Predictions of a model fitted to DFT for real and hypothetical materials (not first-principles results).

formula; space group; theory; remark; highest zone-center phonon [cm-1]
triclinic Nd3AlPS3N9; P1; ML-DFT (r2SCAN); without LO-TO splitting; 1163
orthorhombic Sr2In4Ge2O11; Cmcm; ML-DFT (r2SCAN); without LO-TO splitting; 790
hexagonal InGa3Te4; P63mc; ML-HSEsol; without LO-TO splitting; 279
NaCa2IO6; P21/c; ML-DFT (r2SCAN); without LO-TO splitting; 735
AgBTe2; I-42d; ML-DFT (r2SCAN); without LO-TO splitting; 533
rhombohedral PdZr3S6; R-3; ML-DFT (r2SCAN); without LO-TO splitting; 358
tetragonal YPdBC; P4/nmm; ML-DFT (r2SCAN); without LO-TO splitting; 1291
rhombohedral Mg3Ni(OH)6I2; R-3m; ML-r2SCAN+U; without LO-TO splitting; 3663
triclinic C26H16N4O4; P-1; ML-DFT (r2SCAN); without LO-TO splitting; 3199
tetragonal SiTe4; P-4; ML-r2SCAN+rVV10; without LO-TO splitting; 378
Ca2SrP2; Cmc21; ML-DFT (r2SCAN); without LO-TO splitting; 294
monoclinic BaAlSiN3; P21; ML-DFT (r2SCAN); without LO-TO splitting; 928
trigonal LaGaV2O8; P-3m1; ML-HSEsol; without LO-TO splitting; 1000
triclinic Ac3PdO6; P-1; ML-DFT (r2SCAN); without LO-TO splitting; 576
Ba4As2IBr; P2/m; ML-r2SCAN+rVV10; without LO-TO splitting; 148
rhombohedral Ac3La8Sc3O21; R3m; ML-DFT (r2SCAN); without LO-TO splitting; 631
orthorhombic LaNiCd; Cmcm; ML-DFT (r2SCAN); without LO-TO splitting; 176
orthorhombic PSO3·2H2O; P212121; ML-DFT (r2SCAN); without LO-TO splitting; 3477
monoclinic K8Rb16Al6O21; Cm; ML-r2SCANh; without LO-TO splitting; 792
trigonal LiLuMgN2; P3m1; ML-hybrid DFT (HSE06); without LO-TO splitting; 634
rhombohedral NaScO2; R-3m; ML-DFT (r2SCAN); without LO-TO splitting; 562
Fr3PO4; Pnma; ML-DFT (r2SCAN); without LO-TO splitting; 1009
rhombohedral Ba2NiSc6O12; R-3; ML-hybrid DFT (HSE06); without LO-TO splitting; 683
tetragonal magnesium pyrophosphate (Mg2P2O7); P42/ncm; ML-DFT (r2SCAN); without LO-TO splitting; 1245